ML estimates for possibly hypothetical materials (not simulated directly):

Formula & Space group & Theory & Result \\
\hline
BaNiCuAu & P63mc & ML-r2SCAN & plasma frequency 4.20 eV \\
Cs2I6Tc & P1 & ML-r2SCAN+rVV10 & mean electron effective mass 3.1 electron masses \\